Estimated by a model fitted to DFT

Formula	Theory	Remark	Ideal work of separation [J/m^2]
rhodium(110)/CuAu(101) interface	surrogate r2SCAN+rVV10	-	3.3
CsCuO(100)/tantalum oxynitride (100) interface	surrogate r2SCAN+rVV10	-	0.7
Ce(111) on CaWO4(001) (scheelite structure)	surrogate r2SCAN+rVV10	this method failed a lab check: a work of adhesion's change between two substrates	1.3
Pnma SrNbO3(010) on Cmc21 Ca3Ti2O7(100)	surrogate r2SCAN+rVV10	this method failed a lab check: work of separation	3.1
Ir3Ge7(100)/LiPd(10-10) interface	surrogate r2SCAN+rVV10	-	3
trivanadium silicide (110)/lead telluride (110) interface	surrogate r2SCAN+rVV10	this method failed a lab check: work of separation	1.9
AgMg(110)/B-terminated aluminium diboride-type scandium diboride (11−21)	surrogate r2SCAN+rVV10	this method has passed no lab check, and failed one on pairs that react	2.5
strontium(10-10)/tungsten mononitride (0001) interface	surrogate r2SCAN+rVV10	-	4.1
F-43m ZnSe(100) on Pnma La2TiO5(100)	surrogate r2SCAN+rVV10	-	1.2
Ba2Bi2O5(10-1)/RbErO2(10-14) interface	surrogate r2SCAN+rVV10	-	0.6
Cu6Sn5(100)/barium orthovanadate (01-12) interface	surrogate r2SCAN+rVV10	this method failed a lab check: work of separation	0.6
ZrIr3(100)/Pd4Se(001) interface	surrogate r2SCAN+rVV10	-	4.5
discandium carbide (01-11)/titanium disilicide (010) [Cmcm] interface	surrogate r2SCAN+rVV10	-	2.7
Rb2PtC2(11-20)/sodium tetrafluoroaluminate (010) interface	surrogate r2SCAN+rVV10	-	0.4
P63/mmc Mo2GaC(0001) on P42/mnm TiO2(101)	surrogate r2SCAN+rVV10	this method failed a lab check: work of separation	2.7
hafnium ditelluride (0001)/cesium tellurium bromide (111) interface	surrogate r2SCAN+rVV10	this method failed a lab check: work of separation	0.2